Machine-learning estimates, not calculations

## bixbyite In2O3, pair made of a Zn-on-In substitution and an O vacancy defect
surrogate HSE06 results
remark: shallow levels aren't counted
(2+/+) level's depth below the conduction band minimum: 2.38 eV